Approximate values from a learned model for possibly hypothetical materials

Q: What does ML-r2SCAN with HSE06 band edges give for the Zr₂Ni/Ge(110) interface (remark: this method failed a lab check)?
A: The Schottky barrier to the conduction band is 0.6 eV.

Q: What does ML-r²SCAN give for Co₂YAs₂ (#139)?
A: The formation energy from the elements is -0.7 eV per atom.

Q: What does ML-r²SCAN give for the (0 0 1) surface plane of Rh₄Y₃S (#25)?
A: The vacuum work function is 3.5 eV.

Task: estimate the ML-r2SCAN+rVV10 result for bilayer Pt2SbSe2 (remark: this method failed a lab check).
Answer: interfacial work of separation 0.57 J m-2

Task: estimate the ML-HSE result for Ir₂MgS₄ (#227).
Answer: high-frequency dielectric constant 8

Q: What does ML-HSE give for Cr₁₅Ta₁₆O₈₈Mo (#160)?
A: The estimated band-gap energy is 3.1 eV.

Q: What does ML-HSE06 with spin–orbit coupling give for an InGaN (12.5% In)/In₀.₃₇₅Al₀.₁₈₇₅Ga₀.₄₃₇₅N heterostructure, coherently strained to (0001)-oriented GaN (remark: this method failed a lab check)?
A: The conduction-band edge of In₀.₃₇₅Al₀.₁₈₇₅Ga₀.₄₃₇₅N above that of In₀.₁₂₅Ga₀.₈₇₅N is -0.4 eV.

Task: estimate the ML-r2SCAN+rVV10 result for W₂ZrN₄ (#58).
Answer: incompressibility 274 GPa

Task: estimate the ML-HSE06, on the structure from r2SCAN result for BaZrF6 (R-3).
Answer: high-frequency dielectric constant 2.3

Task: estimate the ML-HSE result for the (0 1 -1) surface plane of Ag₃Li₅Na₁₀P₆ (#2) (from the bulk band edges).
Answer: VBM depth below vacuum 2.9 eV

Task: estimate the ML-r²SCAN result for Ag₂GeAs₂Pd₃S₁₁ (#8).
Answer: incompressibility 34 GPa

Task: estimate the ML-HSE06+D3 result for RbGeF₃ (#161).
Answer: estimated band-gap energy 5.5 eV

Q: What does ML-r²SCAN give for Bi₃CrNaAs₅O₁₉ (#88)?
A: The electron effective mass is 2.5 m₀.

Task: estimate the ML-HSE06 with spin–orbit coupling result for an InAs/In₀.₅Al₀.₅As₀.₆₂₅Sb₀.₃₇₅ heterostructure, coherently strained to (110)-oriented In₀.₇₅Al₀.₂₅As (remark: this method failed a lab check).
Answer: valence-band edge of InAs above that of In₀.₅Al₀.₅As₀.₆₂₅Sb₀.₃₇₅ -0.1 eV

Task: estimate the ML-r2SCAN+rVV10 result for Er₂NiTe₃S (#1).
Answer: electron effective mass 1.2 m₀

Q: What does ML-r²SCAN give for the a-SiO₂/a-HfO₂ interface with Eu–U oxide interlayer (cation ratio 75:25) (remark: a learned potential made the glass; this method failed a lab check; the HfO2 is largely crystalline)?
A: The V_th shift is -0.30 V.

Task: estimate the ML-r2SCAN+rVV10 result for amorphous Hf68Zn17Ni15 oxynitride with 31% N (remark: a learned potential made the glass).
Answer: elastic modulus (E) 144 GPa

Task: estimate the ML-HSE result for ordered CsK₀.₆Li₀.₄PbF₆ (#160).
Answer: estimated band-gap energy 5.1 eV

Q: What does ML-r²SCAN give for largely disordered BaTi on an Al₂O₃ substrate (remark: a learned potential made the glass)?
A: The work per unit area to separate the interface without relaxation is 3.0 J m-2.

Task: estimate the ML-r2SCAN+rVV10 result for SnAg₂Mg₂ (#127).
Answer: incompressibility 68 GPa

Task: estimate the ML-r2SCAN0 result for CuAl2SbO6 (Pna21).
Answer: static k value 10

Task: estimate the ML-r²SCAN result for the Ta₅Si₃/CdSe(0001) interface.
Answer: specific interface energy γ_i 1.0 J m-2

Task: estimate the ML-HSE result for amorphous Ti56Mg21La16Si7 oxide (remark: a learned potential made the glass).
Answer: estimated bandgap with tail states 4.3 eV

Q: What does ML-HSE06 with spin–orbit coupling give for an In₀.₆₂₅Al₀.₂₅Ga₀.₁₂₅As/InGaAs (62.5% In) heterostructure, coherently strained to (001)-oriented GaAs (remark: this method failed a lab check)?
A: The conduction-band edge of In₀.₆₂₅Ga₀.₃₇₅As above that of In₀.₆₂₅Al₀.₂₅Ga₀.₁₂₅As is -0.3 eV.

Q: What does ML-r2SCAN+rVV10 with HSE06 band edges give for monolayer α-In₂Se₃ (octahedral In down) contacted by Ni(100) (remark: this method failed a lab check)?
A: The Schottky barrier to the conduction band is 0.0 eV.

Q: What does ML-r2SCAN with HSE06 band edges give for Ni on B's site in B6N6H10 (C2/c) (remark: further charges may be stable)?
A: The (0/-1) thermodynamic transition level above the valence band edge is 2.9 eV.

Task: estimate the ML-r2SCAN+rVV10 result for amorphous Ge-Te-In (31 at.% Te and 5 at.% In, balance Ge) (remark: a learned potential made the glass).
Answer: energy of formation 0.1 eV per atom

Task: estimate the ML-r2SCAN+rVV10 result for Zn₄SnS₄Se (#182).
Answer: shear modulus G 32 GPa

Q: What does ML-r2SCAN+rVV10 give for amorphous Y63Ta37 oxide (remark: a learned potential made the glass)?
A: The density is 6.6 g/cm^3.

Task: estimate the ML-r2SCAN+rVV10 result for cubic NaBr(110) on MgCu2-type YNi₂(111) (remark: this method failed a lab check).
Answer: separation work 0.9 J m-2

Task: estimate the ML-r2SCAN with hybrid band edges result for the interface between Hf₀.₈Sr₀.₂O₁.₈ and monolayer MoS₂ (remark: a learned potential made the glass; this method failed a lab check).
Answer: conduction band offset (Hf₀.₈Sr₀.₂O₁.₈ relative to MoS₂) 3.1 eV

Q: What does ML-HSE give for CrTi₅O₁₃ (#14) (remark: without LO-TO splitting)?
A: The highest Γ-point phonon frequency is 929 cm-1.